## Se4I2O15 (P1)
ML-r²SCAN+rVV10 and r²SCAN results
largest harvesting figure: 1.95 GPa

## cubic TiSSe (P2$_{1}$3, No. 198)
ML-r²SCAN results
largest harvesting figure: 0.39 GPa

## tetragonal Hf$_{2}$Pt$_{2}$GaSb (I$\bar{4}$2d, No. 122)
ML-r²SCAN results
largest harvesting figure: 0.25 GPa

## monoclinic KLaSiSe$_{4}$ (P2$_{1}$, No. 4)
ML-r²SCAN+rVV10 and r²SCAN results
largest harvesting figure: 0.85 GPa

## orthorhombic Mg$_{2}$InPN$_{4}$ (Pmn2$_{1}$, No. 31)
ML-r²SCAN results
largest harvesting figure: 12.69 GPa

## tetragonal ScGaN$_{2}$ (P$\bar{4}$m2, No. 115)
ML-r²SCAN results
largest harvesting figure: 12.84 GPa

## rhombohedral Ga$_{3}$O$_{3}$(AsO$_{4}$) (R3m, No. 160)
ML-r²SCAN results
largest harvesting figure: 4.10 GPa

## tetragonal Na$_{2}$Ga$_{2}$SiP$_{4}$ (P$\bar{4}$2$_{1}$m, No. 113)
ML-r²SCAN results
largest harvesting figure: 1.15 GPa

## triclinic I$_{4}$Br$_{2}$N$_{12}$O$_{45}$ (P1, No. 1)
ML-r²SCAN+rVV10 and r²SCAN results
largest harvesting figure: 0.94 GPa

## tetragonal SnGe$_{2}$Si (I$\bar{4}$2d, No. 122)
ML-r²SCAN results
largest harvesting figure: 0.04 GPa

## CrPSe (P213)
ML-r²SCAN and PBEsol+U results
largest harvesting figure: 0.08 GPa

## AgInSnS4 (I-4)
ML-r²SCAN+rVV10 and r²SCAN results
largest harvesting figure: 1.60 GPa

## Zn2SSe (R3m)
ML-r²SCAN+rVV10 and r²SCAN results
largest harvesting figure: 0.06 GPa

## rhombohedral Al$_{3}$O$_{3}$(PO$_{4}$) (R3m, No. 160)
ML-r²SCAN results
largest harvesting figure: 8.60 GPa

## tetragonal In$_{3}$GaSb$_{4}$ (I$\bar{4}$2m, No. 121)
ML-r²SCAN+rVV10 and r²SCAN results
largest harvesting figure: 0.11 GPa

## triclinic BaGa$_{2}$GeSe$_{6}$ (P1, No. 1)
ML-r²SCAN results
largest harvesting figure: 1.98 GPa

## tetragonal HfTi$_{2}$Pd$_{4}$Sb$_{4}$ (I$\bar{4}$2m, No. 121)
ML-r²SCAN results
largest harvesting figure: 0.04 GPa

## MoCN2O2 (P-6m2)
ML-r²SCAN results
largest harvesting figure: 2.13 GPa

## tetragonal AgGaGeO$_{4}$ (I$\bar{4}$, No. 82)
ML-r²SCAN results
largest harvesting figure: 3.23 GPa

## monoclinic MgHfSi$_{2}$O$_{7}$ (C2, No. 5)
ML-r²SCAN results
largest harvesting figure: 10.27 GPa

## tetragonal LiMgAs (I$\bar{4}$m2, No. 119)
ML-r²SCAN and PBEsol+U results
largest harvesting figure: 0.10 GPa

## Ga5As3Se3 (Pmm2)
ML-r²SCAN+rVV10 and r²SCAN results
largest harvesting figure: 0.24 GPa

## Na2SnF6 (P321)
ML-r²SCAN results
largest harvesting figure: 0.34 GPa

## trigonal Ba$_{4}$SbAsO (P3m1, No. 156)
ML-r²SCAN+rVV10 and r²SCAN results
largest harvesting figure: 0.40 GPa

## orthorhombic CHKN$_{2}$ (P2$_{1}$2$_{1}$2$_{1}$, No. 19)
ML-r²SCAN+rVV10 and r²SCAN results
largest harvesting figure: 0.56 GPa

## monoclinic InSi$_{3}$C$_{3}$N (Pm, No. 6)
ML-r²SCAN results
largest harvesting figure: 2.10 GPa

## tetragonal Be$_{2}$Ga$_{3}$Cu$_{5}$B$_{2}$Se$_{12}$ (P422, No. 89)
ML-r²SCAN results
largest harvesting figure: 0.11 GPa

## orthorhombic GeRbS7Si2Tl (Cmc21)
ML-r²SCAN+rVV10 and r²SCAN results
largest harvesting figure: 0.66 GPa

## orthorhombic CsTmSiTe$_{4}$ (P2$_{1}$2$_{1}$2$_{1}$, No. 19)
ML-r²SCAN+rVV10 and r²SCAN results
largest harvesting figure: 0.11 GPa

## cubic BeSb (F$\bar{4}$3m, No. 216)
ML-r²SCAN+rVV10 and r²SCAN results
largest harvesting figure: 0.20 GPa

## orthorhombic Ba$_{2}$MgP$_{2}$ (Cmc2$_{1}$, No. 36)
ML-r²SCAN results
largest harvesting figure: 2.01 GPa

## tetragonal MgCdSi$_{2}$As$_{4}$ (I$\bar{4}$, No. 82)
ML-r²SCAN results
largest harvesting figure: 0.13 GPa